A fitted model's guesses for known or invented materials (not simulated directly):

crystal	symmetry	theory	plasma frequency [eV]
Ti2V2Ga3	No. 65	ML-r2SCAN meta-GGA	2.96
HfAlCoCu3	P-1	ML-r2SCAN meta-GGA	2.84
Cu2Ag3Pd6Au	P-3m1	ML-r2SCAN meta-GGA	5.59
MgNi2In4	No. 55	ML-r²SCAN+rVV10	4.62
Mg4Ni2Co3	No. 12	ML-r2SCAN meta-GGA	4.21
Y3Pd4Si4	I-43m	ML-r2SCAN meta-GGA	2.70
Ca2Ti3Zn2Cu6Ni18	No. 38	ML-r2SCAN meta-GGA	2.62
Ti10Be3Zn3Ru6	No. 38	ML-r2SCAN meta-GGA	2.14
ScIr6Mn5	Immm	ML-r2SCAN meta-GGA	3.14
La2CrC2	No. 136	ML-r2SCAN meta-GGA	1.60
Ca4Y4In5SnIr18	No. 3	ML-r2SCAN meta-GGA	2.18
Ag5Al	No. 189	ML-r2SCAN meta-GGA	7.59